# Surrogate-model predictions for real and hypothetical materials

We ran ML-r2SCAN on Bi2SbO2S2F (space group No. 107) and found that its r2SCAN gap without the coupling is 0.68 eV.
When strontium carbide (SrC2) (space group No. 71) is calculated with ML-r2SCAN, the r2SCAN gap without the coupling is 2.49 eV.
We ran ML-r2SCAN on ZnH29C17O7 (space group No. 139) and found that its r2SCAN gap without the coupling is 2.64 eV.
When C2H8ClN (space group C2/c) is calculated with ML-r2SCAN, the r2SCAN gap without the coupling is 6.13 eV.
We ran ML-r2SCAN on Ca8TeN4 (space group F-43m) and found that its r2SCAN gap without the coupling is 0.68 eV.
We ran ML-r2SCAN on C10H20MoN2O2 (space group No. 2) and found that its r2SCAN gap without the coupling is 2.27 eV.
When KRbTbTeH3 (space group P1) is calculated with ML-r2SCAN (remark: 4f levels left out), the r2SCAN gap without the coupling is 2.49 eV.
We ran ML-r2SCAN on calcium orthostannate (Ca2SnO4) (space group No. 70) and found that its r2SCAN gap without the coupling is 3.09 eV.
We ran ML-r2SCAN on AcSbO2Te (space group No. 63) and found that its r2SCAN gap without the coupling is 1.82 eV.
When Al2Ga3AsN4 (space group No. 4) is calculated with ML-r2SCAN, the r2SCAN gap without the coupling is 2.34 eV.
When LiTl2AlS2 (space group No. 72) is calculated with ML-r2SCAN, the r2SCAN gap without the coupling is 0.79 eV.
When CsMgNiF5 (space group No. 160) is calculated with ML-r2SCAN, the r2SCAN gap without the coupling is 4.07 eV.
When C9H5V3S (space group No. 2) is calculated with ML-r2SCAN, the r2SCAN gap without the coupling is 0.58 eV.
We ran ML-r2SCAN on TlZnIrCl6 (space group No. 74) and found that its r2SCAN gap without the coupling is 2.00 eV.
When K2(SH)(SeH) (space group No. 6) is calculated with ML-r2SCAN, the r2SCAN gap without the coupling is 3.56 eV.
When YH2Cl3 (space group P63/mmc) is calculated with ML-r2SCAN, the r2SCAN gap without the coupling is 4.30 eV.
We ran ML-r2SCAN on Si2H6Se (space group No. 96) and found that its r2SCAN gap without the coupling is 4.22 eV.
When Sc2OSe2 (space group No. 14) is calculated with ML-r2SCAN, the r2SCAN gap without the coupling is 1.87 eV.
We ran ML-r2SCAN on YGaSSe (space group No. 160) and found that its r2SCAN gap without the coupling is 1.18 eV.
We ran ML-r2SCAN on CaPbSeO6 (space group No. 149) and found that its r2SCAN gap without the coupling is 2.10 eV.
We ran ML-r2SCAN on C15H21ClO2 (space group No. 4) and found that its r2SCAN gap without the coupling is 4.03 eV.
We ran ML-r2SCAN on C9H5N3O (space group No. 2) and found that its r2SCAN gap without the coupling is 2.16 eV.
We ran ML-r2SCAN on SrYGe4N7 (space group No. 186) and found that its r2SCAN gap without the coupling is 2.26 eV.
When Cs2KCdH5 (space group I4/mcm) is calculated with ML-r2SCAN, the r2SCAN gap without the coupling is 3.17 eV.
We ran ML-r2SCAN on Mo2(OH)2IBr (space group No. 8) and found that its r2SCAN gap without the coupling is 1.40 eV.
When C15H17IO3 (space group No. 148) is calculated with ML-r2SCAN, the r2SCAN gap without the coupling is 3.85 eV.
We ran ML-r2SCAN on LaLuSe3 (space group No. 63) and found that its r2SCAN gap without the coupling is 0.71 eV.
When Ca4PdO6 (space group No. 167) is calculated with ML-r2SCAN, the r2SCAN gap without the coupling is 2.23 eV.
When Sr5La4Y6Se20 (space group No. 2) is calculated with ML-r2SCAN, the r2SCAN gap without the coupling is 1.91 eV.
We ran ML-r2SCAN on C18H17SeO4 (space group No. 4) and found that its r2SCAN gap without the coupling is 2.53 eV.
We ran ML-r2SCAN on MnCdPbI6 (space group No. 162) and found that its r2SCAN gap without the coupling is 2.54 eV.
We ran ML-r2SCAN on lithium hexafluorotantalate (LiTaF6) (space group No. 148) and found that its r2SCAN gap without the coupling is 7.18 eV.